Estimates, from a fitted model

For each compound: ML-estimated low-frequency dielectric constant; ML-estimated Debye temperature [kelvins]
Na$_{4}$As$_{6}$Cu$_{7}$O$_{24}$, 7.6 373
Eu$_{0.36}$Ba$_{0.64}$O, 30.6 300
La2Hf0.19Ti1.81O7, 47.3 464
BaSn(TiO$_{3}$)$_{3}$, 34.3 470
Na$_{2}$SrSb$_{2}$Te$_{5}$, 29.8 163
SrSb$_{6}$O$_{16}$, 14.2 413
Li$_{4}$NiSeO$_{6}$ (C2/m, No. 12), 8.8 567
KAg$_{3}$O$_{2}$ (C2/m, No. 12), 8.7 172
PdCl4, 5.0 166
Cr$_{3}$GaO$_{6}$, 12.0 654
Zn$_{3}$CaTi$_{2}$O$_{9}$, 36.0 550